Approximate values: calculated results with some random noise added.

Note that the approximate PBE0 binding energy (positive if they attract) (Be_B(-1) + v_N(+1) → Be_B–v_N(0)) for the (V(N)–Be(B)) defect complex in h-BN (P63/mmc) is about 2.80 eV.
With approximate DFT-HSE06, the binding energy (positive if they attract) (Hf_La(+1) + N_O(+2) → Hf_La–N_O(+3)) for the (N(O)–Hf(La)) defect complex in A-type La2O3 (remark: the host may rearrange around N_O(+2)) is 0.60 eV.
For the binding energy (positive if they attract) (Al_Hf(+1) + La_Hf(+1) → Al_Hf–La_Hf(+2)) for the (La(Hf)–Al(Hf)) defect complex in Hf1 O4 Zr1 (Pc, ordered alloy) (remark: the host may rearrange around Al_Hf–La_Hf(+2); the host may rearrange around Al_Hf(+1); the host may rearrange around La_Hf(+1)), the approximate PBE0 value is 0.92 eV.
If you need the binding energy (positive if they attract) (Ti_Al(+1) + Zr_Al(+1) → Ti_Al–Zr_Al(+2)) for the (Zr(Al)–Ti(Al)) defect complex in α-Al2O3 (R-3c), approximate PBE0 gives -0.33 eV.
We consider the (H(i)–O(Se)) defect complex in 2H-WSe2, for which the approximate DFT-HSE06 binding energy (positive if they attract) (Fermi level at mid-gap) is 0.11 eV.
With approximate DFT-HSE06, the binding energy (positive if they attract) (Cl_Se(+1) + N_Se(-1) → Cl_Se–N_Se(0)) for the (N(Se)–Cl(Se)) defect complex in 2H-WSe2 is 1.26 eV.
Using approximate DFT-r2SCAN, we find that the binding energy (positive if they attract) (Al_C(-1) + Mg_C(+1) → Al_C–Mg_C(0)) for the (Mg(C)–Al(C)) defect complex in C (Fd-3m) is about 3.9 eV.
We report the approximate DFT-HSE06 binding energy (positive if they attract) (Fermi level at the valence band's top) for the (V(B)–Si(B)) defect complex in cubic BAs as 0.36 eV.
